ML-HSE06 gives a Se-on-As substitution in As₂BaMg₂ (space group P-3m1) (remark: further charges may be stable) a (+1/0) level relative to the valence band maximum of 1.68 eV.